Predictions of a model fitted to DFT for real and hypothetical materials

Np3BiRu4O14 (Ima2, No. 46) / ML-r2SCAN meta-GGA / highest spin moment in any atom-centred sphere: 2.60 Bohr magnetons
Li4MgF6 (Cmcm, No. 63) / ML-r²SCAN+U / m*_DOS (electrons): 0.70 m0
LaO(TaO3) (Pcca, No. 54) / ML-r²SCAN+rVV10 / phonon contribution to the Helmholtz free energy (T = 600 K): -63 meV per atom
MgPdGa5 (P4/mmm, No. 123) / ML-r2SCAN meta-GGA / imaginary part of the interband dielectric function at 5 eV: 4.17
ordered Ca0.5Sr0.5Pd (Amm2, No. 38) / ML-r2SCAN meta-GGA / universal anisotropy factor A_U: 0.34
NaCd2AlS4 (I-42m) / ML-r²SCAN+rVV10 shifted to the HSE06 gap / n_o(589 nm): 2.23
PbFCl-type CaHBr(001)/tetragonal Cu2S(101), fit 2 / ML-r²SCAN+rVV10 / minimum interfacial distance: 2.67 Å
Zn6GeSb2Au3 (R3m, No. 160) / ML-r2SCAN meta-GGA / R at λ = 633 nm: 53.4 %
In2W2O9 (Pbcn, No. 60), F at the O position, at the allowed chemical potentials that minimize its formation energy / ML-r²SCAN with HSE06 band edges (remark: further charges may be stable) / defect formation energy of the 0 charge state for E_F at the valence band edge: 0.79 eV
PaMoNO2 (R3m, No. 160) / ML-r2SCAN meta-GGA / maximum on-site magnetic moment: 0.95 Bohr magnetons
Ba3P2Si2 (Immm) / ML-r2SCAN meta-GGA / R at λ = 650 nm: 27.1 %
ZrV10InFeCu8Ir (P-3m1) / ML-r2SCAN meta-GGA / ρ_0λ along the best axis: 17.7 ×10⁻¹⁶ Ω m²
La3Cu9Hf2 (Immm, No. 71) / ML-r2SCAN meta-GGA / DOS at the Fermi level: 0.63 per eV per atom
C2H9N4O5P (P-1, No. 2) / ML-r²SCAN + SOC / conduction-band spin-splitting coefficient α: 0.0000 eV Å
Sr2NiRh (R3m) / ML-r²SCAN+rVV10 / highest spin moment in any atom-centred sphere: 0.24 Bohr magnetons
Zn4SnNb3 (Pm-3m, No. 221) / ML-r2SCAN meta-GGA / ħω_p (intraband, unscreened): 4.06 eV
Cs3As9P2 (Pba2, No. 32), evaluated at temperature T = 300 K / ML-r²SCAN+rVV10 / phonon frequency below which 50% of the heat is carried: 19.9 1/cm
ZnFeTeO5 (C2/c) / ML-r²SCAN+U / magnon bandwidth: 4.6 meV
Ba(OH)Cl (Pnma) / ML-r2SCAN meta-GGA / phonon contribution to the Helmholtz free energy (T = 1000 K): -266 meV per atom
orthorhombic GdVO3 / ML-r²SCAN+U / lower limit of lattice thermal conductivity: 1.46 W m-1 K-1
Cu2MoO5 (P213, No. 198) / ML-r²SCAN + SOC / spin splitting of the conduction band: 8.3 meV
Ag3GeF7 (Cm, No. 8) / ML-r2SCAN meta-GGA / frequency of the highest polar LO mode: 649 1/cm
hexagonal BaNiO3(11-20)/rhombohedral ScBO3(10-11) / ML-r²SCAN+rVV10 / minimum interfacial distance: 2.01 Å
C16H28Ru2NiO10S4 (P-1, No. 2) / ML-r²SCAN+rVV10 shifted to the HSE06 gap / optical birefringence (λ → ∞): 0.175